Machine-learning estimates, not calculations

{"compound": "rhombohedral InGaZnO₄(112̄0) with an orthorhombic SrSn(010) overlayer", "method": "ML-r2SCAN+rVV10", "remark": "this method failed a lab check: work of separation", "work of separation W_sep [J/m²]": 1.29}
{"compound": "cubic Mo(111) with a cubic CoGa(110) overlayer", "method": "ML-r2SCAN+rVV10", "work of separation W_sep [J/m²]": 3.87}
{"compound": "orthorhombic Co₂Si(001) with a cubic Pd(100) overlayer", "method": "ML-r2SCAN+rVV10", "work of separation W_sep [J/m²]": 4.05}
{"compound": "cubic Co₂MnSi(211) with a hexagonal Pt₂B(0001) overlayer", "method": "ML-r2SCAN+rVV10", "work of separation W_sep [J/m²]": 3.77}